# Learned estimates of DFT results for materials that may not exist (not simulated directly)

With ML-r2SCAN+rVV10, we obtain for Sn2Sc2O5 [I4122] a hole mass of 1.1 m_e.
Calculations on Ni as a dilute alloying solute in Rh with ML-r²SCAN yield a heat of solution from its element of 0.2 eV.
Calculations on S on F's site in Sr2TeF2 [I4/mmm] (in the growth that favours it most) with ML-r2SCAN with HSE06 band edges (remark: further charges may be stable) yield a formation energy with Fermi level in mid gap of 1.3 eV.
With ML-r²SCAN, we obtain for the (11-20) face of Y12Sr7BaO24Se2 [R3m] a surface energy of 1.1 J/m².
With ML-HSE, we obtain for LiLa7Ta7IO32 [P1] an estimated band gap of 4.4 eV.
Calculations on Ag(001) on WB(110) (α-MoB structure) with ML-r2SCAN+rVV10 (remark: this method failed a lab check) yield a work of separation of 2.2 J/m².
With ML-r²SCAN, we obtain for TlAl2La2P5 [R3m] a mean linear thermal expansion at 300 K of 9 ppm/K.
With ML-r2SCAN+rVV10 with HSE06 band edges, we obtain for a L12 NbRh3 (111)/trigonal CaMg2As2 (0001) Schottky contact (remark: this method failed a lab check) an electron barrier of 0.6 eV.
With ML-r2SCAN+rVV10, we obtain for Cr9Ga5Sb6Ir15 [P63/m] a bulk modulus of 189 GPa.
Calculations on Ga as a dilute alloying solute in Rb [Pm-3n] with ML-r²SCAN yield a heat of solution from its element of 0.7 eV.
With ML-r2SCAN+rVV10, we obtain for amorphous La92Co8 oxide (remark: a learned potential made the glass) a formation energy of -3.5 eV/atom.
Calculations on SnMg2GeN4 [Pc] with ML-r2SCANh yield an electronic permittivity of 4.8.
Calculations on NpFr4O5 [I4] with ML-r2SCAN+rVV10 yield an energy of formation of -2.3 eV per atom.
Calculations on amorphous HfO2-TiO2-Nb2O5 (40.4 mol% TiO2 and 12.4 mol% Nb2O5, balance HfO2) with ML-r2SCAN with HSE06's shift (remark: a learned potential made the glass; this method failed a lab check) yield an estimated Tauc gap of 4.2 eV.
Calculations on amorphous As50Ta32Al10La8 oxide with ML-r²SCAN (remark: a learned potential made the glass) yield a formation energy of -2.5 eV/atom.
With ML-r2SCAN with HSE06's shift, we obtain for amorphous Zr47S23Te19As11 (remark: a learned potential made the glass; this method failed a lab check) an estimated Tauc gap of 2.2 eV.
Calculations on NdK3Sb2O6 [P-3] with ML-r²SCAN yield a static permittivity of 10.
With ML-r²SCAN, we obtain for Rh3La2C2 [P63/mmc] a plasma frequency of 3.2 eV.
Calculations on Co5CuGePd6Au2 [Immm] with ML-r²SCAN yield an estimated band gap of 0.0 eV.
Calculations on the (013) face of In2MgSr8 [Immm] with ML-r2SCAN+rVV10 yield a work function of 2.7 eV.
With ML-r²SCAN, we obtain for amorphous Al57Y22Si11Sr10 oxide (remark: a learned potential made the glass) a formation energy of -3.3 eV/atom.
Calculations on the interface of Ba0.5Sr0.5TiO3 with SrSnO3 on LaAl0.75Sc0.25O3(001) with an ML model of a dielectric-dependent hybrid + spin-orbit coupling (remark: this method failed a lab check) yield a hole barrier from the first layer into the second of 1.1 eV.
Calculations on Ba12Ca2Cu [P-1] with ML-r2SCAN+rVV10 (remark: without LO-TO splitting) yield a top optical phonon of 142 cm⁻¹.
With ML-r²SCAN, we obtain for the (211) surface of LaIr3Si2 [Imma] a surface energy of 1.9 J/m².